orthorhombic Rh2PdPt5 (Pbam, No. 55) by ML-DFT-r2SCAN → ΔEf with SOC -0.02 eV atom⁻¹
orthorhombic Tl2BaPuN4 (Pmn2_1, No. 31) by ML-r²SCAN+rVV10 → ΔEf with SOC -0.45 eV atom⁻¹
Ir4PtSi (Pbcn) by ML-DFT-r2SCAN → ΔEf with SOC -0.19 eV atom⁻¹
orthorhombic Mo7B2 (Pmmm, No. 47) by ML-DFT-r2SCAN → ΔEf with SOC -0.16 eV atom⁻¹
rhombohedral La2TeBr2 (R-3m, No. 166) by ML-r²SCAN+rVV10 → ΔEf with SOC -1.93 eV atom⁻¹
monoclinic As5Ga4Sn (Cm, No. 8) by ML-DFT-r2SCAN → ΔEf with SOC -0.30 eV atom⁻¹
monoclinic Hf2ZnFeCo3Sb13 (Cm, No. 8) by ML-r²SCAN+rVV10 → ΔEf with SOC -0.15 eV atom⁻¹
rhombohedral Mg4NiPtAl2 (R-3m, No. 166) by ML-DFT-r2SCAN → ΔEf with SOC -0.43 eV atom⁻¹
trigonal Rb2KCo2F7 (P3m1, No. 156) by ML-r²SCAN+U → ΔEf with SOC -2.74 eV atom⁻¹
Sc5Si2Pt (I4/mcm) by ML-DFT-r2SCAN → ΔEf with SOC -0.86 eV atom⁻¹
hexagonal CaInAl (P6_3/mmc, No. 194) by ML-DFT-r2SCAN → ΔEf with SOC -0.42 eV atom⁻¹
trigonal Mn2Rh3Ge (P-3m1, No. 164) by ML-DFT-r2SCAN → ΔEf with SOC -0.57 eV atom⁻¹
tetragonal Ca2Au3Ga4Al (P-4m2, No. 115) by ML-DFT-r2SCAN → ΔEf with SOC -0.59 eV atom⁻¹
tetragonal SrLaIr4 (I4/mcm, No. 140) by ML-DFT-r2SCAN → ΔEf with SOC -0.46 eV atom⁻¹
triclinic Mg2TeO5 (P1, No. 1) by ML-DFT-r2SCAN → ΔEf with SOC -2.06 eV atom⁻¹
tetragonal HfRhNiZn (I-4m2, No. 119) by ML-DFT-r2SCAN → ΔEf with SOC -0.62 eV atom⁻¹